Estimated by a model fitted to DFT

At the surrogate HSE06 level, Cl on N's site next to Sn on Ga's site in wurtzite GaN [P63mc] shows a binding energy of the complex for Cl(N)^{2+} + Sn(Ga)^{+} → (Cl(N)-Sn(Ga))^{3+} (positive = bound) of -1.42 eV.

According to ML-HSE06, a defect pair of fluorine incorporated on the oxygen sublattice and an interstitial carbon atom in cubic Sc2O3 [Ia-3] has a binding energy of the complex for neutral pair from neutral constituents (positive = bound) of 2.02 eV.

According to ML-estimated HSE06, C on Hf's site next to F on O's site in monoclinic HfO2 [P21/c] has a binding energy of the complex for E_F at midgap (positive = bound) of 0.77 eV.

According to surrogate HSE06, a defect pair of calcium incorporated on the boron sublattice and fluorine incorporated on the arsenic sublattice in cubic BAs has a binding energy of the complex for Ca(B)^{-} + F(As)^{+} → (Ca(B)-F(As))^{0} (positive = bound) of 2.83 eV.

At the ML-predicted HSE06 level, a defect pair of beryllium incorporated on the indium sublattice and silicon incorporated on the gallium sublattice in InGaZnO4 [P2/m] (atomically ordered alloy) shows a binding energy of the complex for Be(In)^{+} + Si(Ga)^{+} → (Be(In)-Si(Ga))^{2+} (positive = bound) of -0.03 eV.

According to ML-HSE06, a defect pair of niobium incorporated on the silicon sublattice and a missing silicon atom in zircon (ZrSiO4) has a binding energy of the complex for E_F at midgap (positive = bound) of 1.7 eV.

At the ML-estimated HSE06 level, a defect pair of strontium incorporated on the silicon sublattice and titanium incorporated on the silicon sublattice in beta-Si3N4 shows a binding energy of the complex for Sr(Si)^{0} + Ti(Si)^{0} → (Sr(Si)-Ti(Si))^{0} (positive = bound) of 0.68 eV.

According to ML-HSE06, B on C's site next to Be on Si's site in 3C-SiC [F-43m] has a binding energy of the complex for B(C)^{+} + Be(Si)^{0} + 2 h⁺ → (B(C)-Be(Si))^{3+} (positive = bound) of 2.69 eV.

According to ML-HSE06, a defect pair of carbon incorporated on the phosphorus sublattice and an interstitial vanadium atom in zinc-blende InP has a binding energy of the complex for C(P)^{-} + vanadium(i)^{+} → (C(P)-vanadium(i))^{0} (positive = bound) of 0.77 eV.

According to surrogate HSE06, a defect pair of indium incorporated on the aluminum sublattice and phosphorus incorporated on the oxygen sublattice in sapphire (Al2O3) has a binding energy of the complex for neutral pair from neutral constituents (positive = bound) of 0.34 eV.